Formula, Space group, Theory, Bulk modulus [GPa]
Be3Si2Ge2Cl9, "P4/mmm, No. 123", ML-r²SCAN, 14.6
RbCs3O, "P6_3/mmc, No. 194", ML-r²SCAN, 8.0
TiBiPtIO8, Amm2, ML-r²SCAN, 118
Ni2Mg3La, "P2, No. 3", ML-r²SCAN, 59
ZnAl3Ti14La3Ge4, "Pmm2, No. 25", ML-r²SCAN, 94
tricalcium disilicate (Ca3Si2O7), "Cmc2_1, No. 36", ML-r²SCAN+U, 171
CdHg4Dy3, "P4/mmm, No. 123", ML-r²SCAN+rVV10, 75
Ga2MgSr8, "R-3m, No. 166", ML-r²SCAN, 17.6
Cd2Zr3N, "P4_132, No. 213", ML-r²SCAN+rVV10, 131
RhCuY2, "Fm-3m, No. 225", ML-GGA-PBEsol, 100
Zr5C2Cl6, "P-1, No. 2", ML-r²SCAN, 36.6
CaAgP3O9, P-1, ML-r²SCAN, 55